ML-HSE06+SOC gives the Ga0.75In0.25N/Mg0.0625Cd0.1875Zn0.75O interface on MgO(0001) (remark: this method failed a lab check) an Ev(In0.25Ga0.75N) - Ev(Mg0.0625Cd0.1875Zn0.75O) of 0.2 eV. ML-HSE06+SOC predicts that the In0.625Ga0.375As0.8125P0.1875/Cd0.5625Mg0.4375S0.9375Te0.0625 interface on InP(001) (remark: this method failed a lab check) has an Ev(In0.625Ga0.375As0.8125P0.1875) - Ev(Cd0.5625Mg0.4375S0.9375Te0.0625) of 1.3 eV. ML-HSE06+SOC predicts that the InAs/In0.25Al0.75As0.5Sb0.5 interface on GaSb(001) (remark: this method failed a lab check) has an Ev(InAs) - Ev(In0.25Al0.75As0.5Sb0.5) of -0.1 eV. ML-HSE06+SOC gives the Hg0.5Mg0.5S0.8125Se0.1875/InP interface on InP(001) (remark: this method failed a lab check) an Ev(Hg0.5Mg0.5S0.8125Se0.1875) - Ev(InP) of -0.7 eV. ML-HSE06+SOC predicts that the In0.125Ga0.875P0.9375Sb0.0625/Zn0.8125Cd0.1875S0.5625Se0.4375 interface on GaAs(110) (remark: this method failed a lab check) has an Ev(In0.125Ga0.875P0.9375Sb0.0625) - Ev(Zn0.8125Cd0.1875S0.5625Se0.4375) of 1.0 eV. ML-HSE06+SOC gives the Al0.8125In0.1875Sb/In0.0625Al0.25Ga0.6875Sb interface on GaSb(110) (remark: this method failed a lab check) an Ev(In0.1875Al0.8125Sb) - Ev(In0.0625Al0.25Ga0.6875Sb) of -0.2 eV. ML-HSE06+SOC gives the Ga0.375In0.625As/Ga0.0625Al0.9375P interface on In0.0625Al0.9375P(001) (remark: this method failed a lab check) an Ev(In0.625Ga0.375As) - Ev(Al0.9375Ga0.0625P) of 1.4 eV. ML-HSE06+SOC gives the GaSb0.5As0.5/Al0.875In0.125As interface on GaAs(001) (remark: this method failed a lab check) an Ev(GaAs0.5Sb0.5) - Ev(In0.125Al0.875As) of 1.1 eV. ML-HSE06+SOC predicts that the Ge/Ga0.25Al0.75As interface on Al0.1875Ga0.8125P(001) (remark: this method failed a lab check) has an Ev(Ge) - Ev(Al0.75Ga0.25As) of 1.1 eV. ML-HSE06+SOC predicts that the Ga0.1875In0.8125As/Ga0.0625In0.9375As interface on In0.9375Ga0.0625P(110) (remark: this method failed a lab check) has an Ev(In0.8125Ga0.1875As) - Ev(In0.9375Ga0.0625As) of -0.1 eV. ML-HSE06+SOC gives In0.625Ga0.375As/Zn0.25Mg0.75Se0.75Te0.25 on InP(001) (remark: this method failed a lab check) an Ev(In0.625Ga0.375As) - Ev(Zn0.25Mg0.75Se0.75Te0.25) of 1.0 eV. ML-HSE06+SOC predicts that the MgTe/ZnTe interface on ZnS(001) (remark: this method failed a lab check) has an Ev(MgTe) - Ev(ZnTe) of -0.7 eV.